Approximate values from a learned model for known or invented materials (not simulated directly):

We ran ML-r2SCAN+rVV10 on monoclinic Ba2AuBi2 [C2/m] and found that its estimated bandgap energy is 0.00 eV.

When the Y–Sb antisite pair in hexagonal YSb4S8 [P6_3/mmc] (charge: 0) is calculated with ML-DFT-r2SCAN, the formation energy of a close antisite pair is -0.04 eV.

We ran ML-DFT-r2SCAN on trigonal Ca14Zn4Ag2Pd [P31m] and found that its formation energy from the elements is -0.20 eV atom⁻¹.

We ran ML-DFT-r2SCAN on orthorhombic CaLaPd4Sn2 [Cmce] and found that its B0 is 88 GPa.

We ran ML-HSE06 + SOC on the junction between In0.25Al0.1875Ga0.5625As and Al0.3125Ga0.6875Sb on InP(001) (remark: this method failed a lab check) and found that its valence band offset (In0.25Al0.1875Ga0.5625As relative to Al0.3125Ga0.6875Sb) is -0.73 eV.

When the HfOs/In2AsP(001) contact is calculated with ML-r2SCAN with HSE06 band edges (remark: this method failed a lab check), the Schottky barrier to the conduction band is -0.09 eV.

When monoclinic La2Fe2CP2 [C2/m] is calculated with ML-DFT-HSE06, the estimated bandgap energy is 0.00 eV.

We ran ML-DFT-HSE06 on monoclinic RbCa7W7ReO32 [P2] and found that its estimated bandgap energy is 4.14 eV.

We ran ML-r2SCAN+U on tetragonal In2Fe2CoO6 [I4_1/amd] and found that its B0 is 166 GPa.

When B incorporated on the Si sublattice in monoclinic Ca4Al2Si2O11 [C2] is calculated with ML-r2SCAN with HSE06 band edges (remark: further charges may be stable), the (+1/0) CTL above the VBM is 0.61 eV.

We ran ML-r2SCAN+rVV10 with HSE06 band edges on F-43m GaP(110) on C2/c Ta2O5(110) and found that its valence band offset (GaP relative to Ta2O5) is 2.60 eV.

We ran ML-DFT-r2SCAN on the (0001) surface of TaWCN [P-6] and found that its E_surf is 3.12 J m⁻².